Estimated by a model fitted to DFT

Compound; Space group; System; Method; Result
GaN; -; Y_Ga-Cu_i complex; ML-predicted HSE; Eb (energy released on pairing) for Y_Ga^{×} + Cu_i^{•} → (Y_Ga–Cu_i)^{•} 0.28 eV
4H-SiC; P63mc; As on Si's site next to interstitial K; surrogate HSE; Eb (energy released on pairing) for Fermi level at the valence band maximum -0.44 eV